Q: What does ML-r2SCAN with hybrid band edges give for amorphous Al0.9Ho0.1O1.29N0.14 on 3C-SiC (remark: a learned potential made the glass; this method failed a lab check; 4f levels left out)?
A: The electron tunneling barrier is 2.44 eV.

Task: estimate the ML-r2SCAN with hybrid band edges result for amorphous Sc0.6Zr0.4O1.7 on monolayer WSe2 (remark: a learned potential made the glass; this method failed a lab check).
Answer: electron tunneling barrier 1.65 eV

Task: estimate the ML-r2SCAN with hybrid band edges result for a-Ca0.6Si0.4O1.02N0.25 on a GaN substrate (remark: a learned potential made the glass; this method failed a lab check).
Answer: electron tunneling barrier 1.97 eV

Q: What does ML-r2SCAN with hybrid band edges give for a-Mg0.6La0.4O1.2 on a WS2 monolayer substrate (remark: a learned potential made the glass; this method failed a lab check)?
A: The electron tunneling barrier is 3.19 eV.